NaB₃O₅ (C2/c) was studied in ML-r²SCAN, where its vibrational Helmholtz energy A_vib at 50 K equals 119.7 meV per atom.